ML-r²SCAN+U, with HSE06's ε∞ gives Cd8Mn7TiTe8O48 (No. 149) a static dielectric constant κ of 12.4. ML-r²SCAN predicts that Ba7TiB6O18 (No. 58) has a static dielectric constant κ of 12.7.